Surrogate-model predictions for real and hypothetical materials:

[ML-r2SCAN+rVV10] cubic ErNiSb(110) on cubic K2PdCl6(111): interface dipole = -1.91 eV
[ML-r2SCAN+rVV10] cubic CsF(110) on cubic HfO2(111): interface dipole = -2.36 eV
[ML-r2SCAN+rVV10] cubic SrMnO3(100) on cubic ZnSe(111)B, lattice match 2: interface dipole = 0.62 eV
[ML-r2SCAN+rVV10] anti-ThCr2Si2-type Gd2BiO2(001) on tetragonal BaMoO4(101), lattice match 3: interface dipole = 2.66 eV
[ML-r2SCAN+rVV10] Fm-3m BaF2(110) on R-3m Bi2Se3(0001): interface dipole = -0.25 eV
[ML-r2SCAN+rVV10] cubic BaSe(100) on hexagonal CaAgAs(10-10): interface dipole = -1.09 eV
[ML-r2SCAN+rVV10] R-3 CaPtF6(01-12) on P4/nmm BaHI(001): interface dipole = -0.07 eV
[ML-r2SCAN+rVV10] Fm-3m Rb2O(111) on Cmcm CaPtO3(010): interface dipole = -2.59 eV
[ML-r2SCAN+rVV10] tetragonal InGaSb2(001) [zincblende (100)] on orthorhombic La3TaO7(100): interface dipole = 3.38 eV
[ML-r2SCAN+rVV10] fcc Pt(100) on tetragonal CdAs2(100): interface dipole = 1.81 eV
[ML-r2SCAN+rVV10] rhombohedral BiAlO3(11-20) on hexagonal Sr3GaN3(0001): interface dipole = 1.96 eV
[ML-r2SCAN+rVV10] F-43m GaP(110) on Fm-3m CaSe(100): interface dipole = 1.01 eV
[ML-r2SCAN+rVV10] rhombohedral InF3(10-14) on tetragonal AlGaAs2(100) [zincblende (110)]: interface dipole = 0.78 eV
[ML-r2SCAN+rVV10] P42/nmc HfO2(100) on Pbam Ca2SnO4(010): interface dipole = 0.20 eV
[ML-r2SCAN+rVV10] orthorhombic Ag3Sn(100) on zircon-type GdVO4(100): interface dipole = -0.06 eV
[ML-r2SCAN+rVV10] P4mm BaTiO3(100) on R-3m KPrO2(10-14), fit 2: interface dipole = 2.62 eV